Formula & Space group & Case & Theory & Migration barrier [eV] \\
\hline
clinobarylite (BaBe$_2$Si$_2$O$_7$) & - & Be hopping between interstitial positions, ion charge: 3, path: the easiest & ML-HSE06 on a learned potential's paths & 0.82 \\
Si$_6$O$_7$Cl$_{10}$ & P2$_1$/m, no. 11 & Si vacancy (Va$_{Si}$) diffusion, ion charge: 3, path: the easiest & ML-HSE06 on a learned potential's paths & 1.55 \\
Fe3InBa & Pm-3m & Ba migration by the vacancy mechanism, path: the easiest & ML-r2SCAN on a learned potential's paths & 0.90 \\
GeAs$_2$O$_4$ & R-3m, no. 166 & Ge vacancy (Va$_{Ge}$) diffusion, ion charge: 2, path: the easiest & ML-HSE06 on a learned potential's paths & 1.20 \\
Gd$_3$In$_9$Ga$_2$PdO$_{23}$ & P2$_1$/c, no. 14 & O vacancy (Va$_{O}$) diffusion, ion charge: -2, path: the easiest & ML-r2SCAN on a learned potential's paths & 0.76 \\
Rh & P42/mnm & Rh migration by the vacancy mechanism, path: the easiest & ML-r2SCAN on a learned potential's paths & 1.73 \\
ScRhO$_3$ & Cmcm, no. 63 & O vacancy (Va$_{O}$) diffusion, ion charge: 2, path: the easiest & ML-HSE06 on a learned potential's paths & 1.24 \\
LaGd14ScSi12O48 & P-1 & Sc migration by the vacancy mechanism, charge: 3, path: the easiest & ML-r2SCAN on a learned potential's paths & 3.09 \\
Ca2MgS3 & Pnma & Mg migration by the vacancy mechanism, charge: 1, path: the easiest & ML-r2SCAN on a learned potential's paths & 1.67 \\
RaIn$_2$P$_2$ & P6$_3$/mmc, no. 194 & Ra vacancy (Va$_{Ra}$) diffusion, path: the easiest & ML-r2SCAN+rVV10 on a learned potential's paths & 1.21 \\
NaSbO$_3$ & I4$_1$, no. 80 & O vacancy (Va$_{O}$) diffusion, ion charge: -2, path: the easiest & ML-r2SCAN on a learned potential's paths & 0.80 \\
Ba8ZrTi7O24 & I4mm & O migration by the vacancy mechanism, charge: -2, path: the easiest & ML-HSE06 on a learned potential's paths & 0.66 \\
La$_2$Hf$_2$O$_7$ & Fd-3m, no. 227 & La vacancy (Va$_{La}$) diffusion, ion charge: 3, path: the easiest & ML-r2SCAN on a learned potential's paths & 2.90 \\
Mg5(BO3)3F & P-1 & Mg migration by the vacancy mechanism, charge: 2, path: the easiest & ML-r2SCAN on a learned potential's paths & 1.20 \\
Cd$_2$SiAs$_4$ & Pnma, no. 62 & Cd vacancy (Va$_{Cd}$) diffusion, ion charge: 3, path: the easiest & ML-r2SCAN+rVV10 on a learned potential's paths & 0.72 \\
LaYMg2Ag4 & R-3m & Mg migration by the vacancy mechanism, path: the easiest & ML-r2SCAN on a learned potential's paths & 0.76 \\